Machine-learning estimates, not calculations

We ran ML-HSE06 on the N_O–Ta_Zr complex in ordered Hf₀.₅Zr₀.₅O₂ (space group Pc, monoclinic) (ordered arrangement of the alloy atoms) (remark: shallow levels aren't counted) and found that its (+2/0) transition level below the conduction band is 3.93 eV.

When the As_Si–Feᵢ complex in zinc-blende Si₀.₅Ge₀.₅ (ordered arrangement of the alloy atoms) is calculated with ML-estimated HSE06, the pairing energy (energy cost of separating the pair) for As_Si[+1] + Feᵢ[+1] ⇌ (As_Si-Feᵢ)[+2] is -0.34 eV.

When migration of the As_O–V_O pair in monoclinic ZrO₂ (q = +1) is calculated with estimated r2SCAN, the migration barrier is 2.62 eV.

When interstitial platinum (Ptᵢ) diffusion in zinc-blende InP (q = 0) is calculated with ML-predicted r2SCAN, the migration barrier is 0.74 eV.